{"formula": "Ni9Zn2Sb", "sg": "P4/mmm", "xc": "ML-r2SCAN", "cohesive energy with spin-orbit coupling [eV/atom]": 4.00}
{"formula": "orthorhombic intermetallic TaNiRuIr", "sg": "Pmmm", "xc": "ML-r2SCAN", "cohesive energy with spin-orbit coupling [eV/atom]": 6.65}